C1 Mg1 N2 (space group Pnnm, No. 58), 300 K by ML-DFT (r2SCAN) → κL (isotopically pure) 20.4 W/mK